Surrogate-model predictions

1. TiC [Fm-3m], Cr migration by the vacancy mechanism, rock-salt, on C's site, paired with a vacancy of C: estimated r2SCAN migration barrier 4.57 eV
2. zircon-type HfSiO4 [I41/amd, no. 141], interstitial Ar (Ar(i)) diffusion, net charge 0: ML-HSE06 migration barrier 0.16 eV
3. BN [F-43m], Cl migration by the vacancy mechanism, zinc-blende, on N's site, paired with a vacancy of N, charge -1: estimated r2SCAN migration barrier 7.48 eV
4. zinc blende GaAs [F-43m, no. 216], interstitial Ta (Ta(i)) diffusion, doubly positive: ML-HSE06 migration barrier 1.88 eV
5. ZrO2 [P21/c], W migration by the interstitial mechanism, monoclinic, charge +1: estimated HSE06 migration barrier 2.92 eV
6. fcc Pt [Fm-3m, no. 225], Pt-vacancy-assisted migration of Pt-site As: surrogate r2SCAN migration barrier 0.89 eV
7. GeO2 [P42/mnm], N migration by the interstitial mechanism, rutile, charge +3: estimated HSE06 migration barrier 1.31 eV
8. zinc blende GaSb [F-43m, no. 216], interstitial Mn (Mn(i)) diffusion, net charge 0: surrogate r2SCAN migration barrier 0.31 eV
9. bixbyite Y2O3 [Ia-3, no. 206], interstitial As (As(i)) diffusion, singly positive: ML-r2SCAN migration barrier 1.02 eV
10. diamond-cubic Si [Fd-3m, no. 227], interstitial Al (Al(i)) diffusion, singly negative: ML-HSE06 migration barrier 1.02 eV
11. hexagonal La2O3 [P-3m1, no. 164], interstitial As (As(i)) diffusion, singly positive: ML-predicted r2SCAN migration barrier 0.97 eV
12. ZnSe [F-43m], Sb migration by the interstitial mechanism, zinc-blende, charge +1: ML-estimated r2SCAN migration barrier 0.65 eV
13. NiSi2 [Fm-3m], F migration by the interstitial mechanism, fluorite-type: surrogate r2SCAN migration barrier 0.71 eV
14. CdTe [F-43m], Sb migration by the interstitial mechanism, zinc-blende, charge +1: estimated r2SCAN migration barrier 0.67 eV
15. rock salt TiN [Fm-3m, no. 225], N-vacancy-assisted migration of N-site vanadium: ML-predicted r2SCAN migration barrier 3.65 eV
16. β-Si3N4 [P63/m, no. 176], interstitial Re (Re(i)) diffusion, singly positive: surrogate r2SCAN migration barrier 0.83 eV
17. wurtzite AlN [P63mc, no. 186], interstitial Ti (Ti(i)) diffusion, net charge +4: ML-predicted HSE06 migration barrier 2.13 eV
18. Ga2O3 [C2/m], Pd migration by the interstitial mechanism, β-phase, charge +2: surrogate r2SCAN migration barrier 0.78 eV
19. SnO [P4/nmm], vanadium migration by the interstitial mechanism, tetragonal, charge +2: ML-predicted r2SCAN migration barrier 0.9 eV
20. 4H-SiC [P63mc, no. 186], Si-vacancy-assisted migration of Si-site Re, doubly negative: surrogate HSE06 migration barrier 3.42 eV
21. rock salt MgO [Fm-3m, no. 225], interstitial Cl (Cl(i)) diffusion, singly positive: ML-estimated r2SCAN migration barrier 1.29 eV
22. fluorite-type CaF2 [Fm-3m, no. 225], interstitial Br (Br(i)) diffusion, triply positive: surrogate r2SCAN migration barrier 1.95 eV
23. Nb [Im-3m], B migration by the vacancy mechanism, bcc, on Nb's site, paired with a vacancy of Nb: estimated r2SCAN migration barrier 1.14 eV
24. zinc blende GaP [F-43m, no. 216], interstitial B (B(i)) diffusion, net charge 0: ML-predicted HSE06 migration barrier 0.98 eV
25. orthorhombic YF3 [Pnma, no. 62], F-vacancy-assisted migration of F-site S, doubly negative: ML-predicted HSE06 migration barrier 2.23 eV
26. fcc Rh [Fm-3m, no. 225], Rh-vacancy-assisted migration of Rh-site N: ML-predicted r2SCAN migration barrier 1.27 eV
27. corundum Al2O3 [R-3c, no. 167], interstitial As (As(i)) diffusion, net charge 0: ML-estimated r2SCAN migration barrier 1.61 eV
28. zinc blende ZnS [F-43m, no. 216], S-vacancy-assisted migration of S-site N, singly negative: surrogate HSE06 migration barrier 2.74 eV
29. anatase TiO2 [I41/amd, no. 141], interstitial Pt (Pt(i)) diffusion, net charge +4: estimated r2SCAN migration barrier 1.85 eV
30. C54 TiSi2 [Fddd, no. 70], Si-vacancy-assisted migration of Si-site Co: surrogate r2SCAN migration barrier 1.13 eV
31. diamond-cubic Ge [Fd-3m, no. 227], Ge-vacancy-assisted migration of Ge-site Sb, singly negative: ML-predicted HSE06 migration barrier 0.94 eV
32. BAs [F-43m], Hf migration by the interstitial mechanism, zinc-blende, charge 0: ML-r2SCAN migration barrier 2.58 eV